Neural-network predictions for known or invented materials (not first-principles results):

| Formula | Symmetry | System | Method | Remark | Result |
|---|---|---|---|---|---|
| C13H15ClINO2 | P-1 | sulfur substituting for iodine (SI) | an ML model of the study of a defect (r2SCAN, against HSE06's band edges) | further charges may be stable | energy of formation of the defect with the Fermi energy at the gap centre, in the growth limit that favours it 1.93 eV |
| GaAl2P3 | Cc | interstitial Al, in the growth that favours it most | ML-r2SCAN+rVV10 with HSE06 band edges | further charges may be stable | defect formation enthalpy with the Fermi energy at midgap 3.42 eV |
| ferroelectric orthorhombic hafnium dioxide | - | niobium substituting for hafnium (NbHf), under the most favorable growth conditions for the defect | ML-r2SCAN with HSE06 band edges | further charges may be stable | defect formation enthalpy with the Fermi energy at midgap 0.52 eV |
| InMg2AgS4 | Cm | interstitial phosphorus (P_i) | an ML model of the study of a defect (r2SCAN+rVV10, against HSE06's band edges, with one trapped carrier's self-interaction removed) | further charges may be stable | energy of formation of the defect with the Fermi energy at the gap centre, in the growth limit that favours it 2.26 eV |
| FeScB2O6 | R-3 | missing boron atom (VB), under the most favorable growth conditions for the defect | ML-r2SCAN with HSE06 band edges | further charges may be stable | defect formation enthalpy with the Fermi energy at midgap 4.48 eV |
| barium fluoride | Pnma | fluorine interstitial (F_i), under the most favorable growth conditions for the defect | ML-r2SCAN with HSE06 band edges | further charges may be stable | defect formation enthalpy with the Fermi energy at midgap -0.80 eV |
| ordered Mg0.75Zn0.25O | Cm | aluminum substituting for magnesium (AlMg), under the most favorable growth conditions for the defect | ML-r2SCAN with HSE06 band edges | further charges may be stable | defect formation enthalpy with the Fermi energy at midgap -0.96 eV |
| SrAg2GeTe3S | Cm | missing germanium atom (VGe), under the most favorable growth conditions for the defect | ML-r2SCAN+rVV10 with HSE06 band edges | further charges may be stable | defect formation enthalpy with the Fermi energy at midgap 1.73 eV |
| SnTl6GeSe3S9 | P2_1 | germanium antisite on the tin site (GeSn), under the most favorable growth conditions for the defect | ML-r2SCAN+rVV10 with HSE06 band edges | further charges may be stable | defect formation enthalpy with the Fermi energy at midgap -0.15 eV |
| lead sulphide | Cmcm | interstitial thallium (Tl_i) | an ML model of the study of a defect (r2SCAN+rVV10, against HSE06's band edges) | further charges may be stable | energy of formation of the defect with the Fermi energy at the gap centre, in the growth limit that favours it 1.38 eV |
| TiSi8N12 | Pm | nitrogen antisite on the titanium site (NTi), under the most favorable growth conditions for the defect | ML-r2SCAN with HSE06 band edges | further charges may be stable | defect formation enthalpy with the Fermi energy at midgap 7.85 eV |
| NaSi2N3 | Cmc2_1 | missing sodium atom (VNa), under the most favorable growth conditions for the defect | ML-r2SCAN with HSE06 band edges | further charges may be stable | defect formation enthalpy with the Fermi energy at midgap 0.24 eV |
| IrSbP | P21/c | N on P's site, in the growth that favours it most | ML-r2SCAN with HSE06 band edges | further charges may be stable | defect formation enthalpy with the Fermi energy at midgap 3.05 eV |
| bismuth triselenide | Cc | bismuth antisite on the selenium site (BiSe), under the most favorable growth conditions for the defect | ML-r2SCAN+rVV10 with HSE06 band edges | further charges may be stable | defect formation enthalpy with the Fermi energy at midgap 0.71 eV |
| FeSbSe | P21/c | As on Se's site, in the growth that favours it most | ML-r2SCAN with HSE06 band edges | further charges may be stable | defect formation enthalpy with the Fermi energy at midgap 0.26 eV |
| WTaAlO7 | P2_1/c | missing tungsten atom (VW), under the most favorable growth conditions for the defect | ML-r2SCAN with HSE06 band edges | further charges may be stable | defect formation enthalpy with the Fermi energy at midgap 8.15 eV |
| Ge2HfO6 | C2/c | nitrogen substituting for oxygen (NO), under the most favorable growth conditions for the defect | ML-r2SCAN with HSE06 band edges | further charges may be stable | defect formation enthalpy with the Fermi energy at midgap 2.72 eV |
| ZnCu2SiTe2Se2 | C2 | aluminum substituting for zinc (AlZn) | an ML model of the study of a defect (r2SCAN, against HSE06's band edges) | further charges may be stable | energy of formation of the defect with the Fermi energy at the gap centre, in the growth limit that favours it 0.89 eV |
| Ga2O3 | C2/m | As on O's site, in the growth that favours it most | ML-r2SCAN with HSE06 band edges | further charges may be stable | defect formation enthalpy with the Fermi energy at midgap 2.97 eV |
| ThO(CO3) | Pmma | interstitial H | an ML model of the study of a defect (r2SCAN, against HSE06's band edges, with one trapped carrier's self-interaction removed) | further charges may be stable | energy of formation of the defect with the Fermi energy at the gap centre, in the growth limit that favours it 1.28 eV |
| InCdSbSe | R3m | missing cadmium atom (VCd), under the most favorable growth conditions for the defect | ML-r2SCAN+rVV10 with HSE06 band edges | further charges may be stable | defect formation enthalpy with the Fermi energy at midgap 1.40 eV |
| WPr2N4 | Fddd | nickel substituting for praseodymium (NiPr) | an ML model of the study of a defect (r2SCAN, against HSE06's band edges) | further charges may be stable | energy of formation of the defect with the Fermi energy at the gap centre, in the growth limit that favours it 4.12 eV |
| BiSiTe3 | P-31m | antimony substituting for tellurium (SbTe), under the most favorable growth conditions for the defect | ML-r2SCAN+rVV10 with HSE06 band edges | further charges may be stable | defect formation enthalpy with the Fermi energy at midgap 0.39 eV |
| ordered Ba0.75Ca0.25O | Cmmm | interstitial zinc (Zn_i), under the most favorable growth conditions for the defect | ML-r2SCAN with HSE06 band edges | further charges may be stable | defect formation enthalpy with the Fermi energy at midgap 0.26 eV |